Estimates from a network trained on simulations for possibly hypothetical materials (not first-principles results)

Sb₂O₂Se in I4/mmm, No. 139 by ML-DFT-r2SCAN -> formation energy from the elements -0.89 eV per atom
LaMg₄Zr₄AgIr₂ in I4/m, No. 87 by ML-DFT-r2SCAN -> formation energy from the elements -0.39 eV per atom
K₄YPa₆Ga₃P₂O₂₈ in Imm2, No. 44 by ML-r2SCAN+rVV10 -> formation energy from the elements -3.11 eV per atom
Cu2CdGeSe4 in I-42m by ML-r2SCANh -> formation energy from the elements -0.47 eV per atom